Rough figures, taken from calculations and perturbed at random

Crystal	Symmetry	Case	Functional	Remark	Result
sinoite (disilicon dinitride oxide)	-	vacancy–carbon complex (V_N–C_N)	approximate HSE06	C_N–v_N can rearrange into a lower defect; at or just beyond a band edge in HSE06	charge-state transition level (2-/3-) referenced to the VBM 6.55 eV
baddeleyite-type hafnium oxide	-	sulfur–lanthanum complex (S_O–La_Hf)	approximate HSE06	La_Hf–S_O(+5) may not be converged; the host may rearrange around La_Hf–S_O(+5); the host may rearrange around S_O(+6); S_O(+6) may not be converged; a level of La_Hf–S_O may be missing	binding energy Eb (La_Hf^- + S_O^6+ → (La_Hf-S_O)^5+, isolated defects minus complex) 2.19 eV
wurtzite gallium nitride	-	Sb_i diffusion, q = +3	approximate HSE06	In r2SCAN another form that isn't compact lies up to 0.1 eV below the one that the barrier counts from	Em in the (0 0 1) plane 1.76 eV
4H-silicon carbide	-	carbon–magnesium complex (C_i–Mg_Si)	approximate HSE06	Mg_Si–C_i(+2) can rearrange into a lower defect; Mg_Si–C_i can rearrange into a lower defect	charge-state transition level (2+/+) referenced to the VBM 0.89 eV
zinc-blende GaAs	F-43m	Te on As's site next to Te on As's site	approximate HSE06	-	binding energy Eb (Te_As^+ + Te_As^+ → (Te_As-Te_As)^2+, isolated defects minus complex) -0.87 eV
diamond cubic silicon	Fd-3m, no. 227	antimony–indium complex (Sb_Si–In_Si)	approximate HSE06	-	binding energy Eb (neutral defects, isolated defects minus complex) 1.64 eV
θ-alumina	-	Ge_i diffusion, q = +4	approximate HSE06	In r2SCAN a form with the displaced host atom further from the guest, or the host further rearranged, lies up to 0.2 eV below the lowest compact form	migration barrier along [0 1 0] 1.88 eV
wurtzite AlN	P63mc	C on N's site next to Hf on Al's site	approximate HSE06	-	binding energy Eb (C_N^0 + Hf_Al^+ → (C_N-Hf_Al)^+, isolated defects minus complex) 0.12 eV
orthorhombic yttrium fluoride	-	Hf_i diffusion, q = +4	approximate r²SCAN	The lowest form's or the saddle's largest moves, in the smaller cell and then in HSE06, add up to over 0.8 Å, so HSE06's value is less sure	migration barrier along [0 1 0] 0.97 eV
ZnS	F-43m	Si migration by the interstitial mechanism, zinc-blende, charge 0	approximate r²SCAN	At the highest saddle the closed shell isn't the lowest electronic state	migration barrier for 3D percolation 1.06 eV
CuAu-I ordered InGaAs2	P-4m2	Sn on In's site next to a vacancy of In, an ordered alloy	approximate HSE06	Sn_In–v_In can rearrange into a lower defect; v_In can rearrange into a lower defect	binding energy Eb (Sn_In^+ + V_In^2- + e⁻ → (Sn_In-V_In)^2-, isolated defects minus complex) 0.07 eV
rhombohedral lanthanum aluminate	-	nitrogen–calcium complex (N_O–Ca_La)	approximate HSE06	the host may rearrange around Ca_La–N_O(+1)	charge-state transition level (2+/+) referenced to the VBM 1.74 eV
2H-tungsten diselenide	-	hydrogen–phosphorus complex (H_i–P_Se)	approximate HSE06	-	binding energy Eb (P_Se^- + H_i^+ → (P_Se-H_i)^0, isolated defects minus complex) 1.16 eV
CaF2	Fm-3m	O migration by the interstitial mechanism, fluorite-type, charge 0	approximate r²SCAN	-	migration barrier for 3D percolation 0.54 eV
β-Si3N4	P63/m	interstitial O next to interstitial O	approximate HSE06	O_i–O_i can rearrange into a lower defect	charge-state transition level (-/2-) referenced to the VBM 2.54 eV
zinc-blende AlAs	F-43m	Be on Al's site next to O on As's site	approximate HSE06	-	binding energy Eb (EF at the CBM, isolated defects minus complex) -0.32 eV
rutile germanium dioxide	-	Mg_i diffusion, q = +2	approximate HSE06	-	migration barrier along [0 0 1] 0.11 eV
β-Ga2O3	C2/m	C on O's site next to a vacancy of O	approximate HSE06	-	charge-state transition level (2+/0) referenced to the VBM 2.76 eV
BN	F-43m	K migration by the interstitial mechanism, zinc-blende, charge +1	approximate HSE06	-	migration barrier for 3D percolation 1.37 eV
alpha-quartz SiO2	P3221	Sn on Si's site	approximate HSE06	-	charge-state transition level (0/-) referenced to the VBM 6.25 eV
IGZO (InGaZnO4)	P2/m, no. 10	fluorine–aluminum complex (F_i–Al_Ga), atomically ordered alloy	approximate HSE06	Al_Ga–F_i can rearrange into a lower defect; F_i can rearrange into a lower defect	binding energy Eb (Al_Ga^0 + F_i^0 → (Al_Ga-F_i)^0, isolated defects minus complex) -0.21 eV
MgO	Fm-3m	N on O's site next to Na on Mg's site	approximate HSE06	-	binding energy Eb (N_O^+ + Na_Mg^- → (N_O-Na_Mg)^0, isolated defects minus complex) 0.85 eV
zincite (zinc oxide)	-	silicon–sulfur complex (Si_Zn–S_O)	approximate HSE06	-	binding energy Eb (S_O^0 + Si_Zn^2+ → (S_O-Si_Zn)^2+, isolated defects minus complex) -0.32 eV
carbon (C)	Fd-3m, no. 227	oxygen–aluminum complex (O_C–Al_C)	approximate HSE06	-	binding energy Eb (EF at the VBM, isolated defects minus complex) 3.96 eV
zinc-blende ZnSe	F-43m	Li on Zn's site next to Li on Zn's site	approximate HSE06	-	binding energy Eb (neutral defects, isolated defects minus complex) 0.15 eV
HZO (HfZrO4)	Pc, no. 7	magnesium–carbon complex (Mg_Hf–C_O), atomically ordered alloy	approximate HSE06	the host may rearrange around Mg_Hf(0)	binding energy Eb (neutral defects, isolated defects minus complex) 5.95 eV
diamond-cubic Ge	Fd-3m	P on Ge's site next to a vacancy of Ge	approximate HSE06	-	binding energy Eb (P_Ge^+ + V_Ge^2- → (P_Ge-V_Ge)^-, isolated defects minus complex) 0.95 eV
cuprous oxide (Cu2O)	Pn-3m, no. 224	nitrogen–nitrogen complex (N_O–N_O)	approximate HSE06	-	binding energy Eb (EF at midgap, isolated defects minus complex) -0.33 eV
ZrO2	P21/c	Ca migration by the interstitial mechanism, monoclinic, charge +2	approximate r²SCAN	-	Em in the (-1 0 2) plane 2.67 eV
ZrN	Fm-3m	Ti migration by the vacancy mechanism, rock-salt, on Zr's site, paired with a vacancy of Zr	approximate r²SCAN	The lowest form has the vacancy as far from the guest as the definition allows, so they may repel, and be kept together only by the definition	migration barrier for 3D percolation 3.73 eV
zincblende SiGe	-	phosphorus–boron complex (P_Ge–B_Si), atomically ordered alloy	approximate HSE06	B_Si–P_Ge(0) can rearrange into a lower defect; B_Si(-1) can rearrange into a lower defect	binding energy Eb (EF at the CBM, isolated defects minus complex) 0.31 eV
tetragonal rutile tin dioxide	-	nitrogen–gallium complex (N_O–Ga_Sn)	approximate HSE06	Ga_Sn–N_O(+3) has rearranged away from the named sites	charge-state transition level (3+/-) referenced to the VBM 1.75 eV